Neural-network predictions for possibly hypothetical materials (not calculations):

Calculations on Ba9Ce4Al28Au3 [I4/mmm] with ML-DFT-r2SCAN yield an absorptive part of the interband relative permittivity at 1.5 eV of 27.2.
Calculations on CoPt5Zn2 [I4/mmm] with ML-DFT-r2SCAN yield a Young's modulus of elasticity of 223 GPa.
With ML-DFT-r2SCAN, we obtain for CdLa2HfO6 [P21/c] a F_vib(1000 K) of -292 meV/atom.
With ML-r2SCAN+U shifted to the HSE06 gap, we obtain for Sr2VO4 [R-3] an Abbe value of 26.4.